Rough figures, taken from calculations and perturbed at random

4H-SiC [No. 186], beryllium–magnesium defect pair (BeSi–MgSi); approximate HSE06; double acceptor level (-/2-) above E_v: 1.43 eV
beta-Si3N4 [No. 176], carbon–phosphorus defect pair (CN–PSi); approximate HSE06; pairing energy (C_N^{-} + P_Si^{-} ⇌ (C_N-P_Si)^{2-}, isolated defects minus complex): 0.21 eV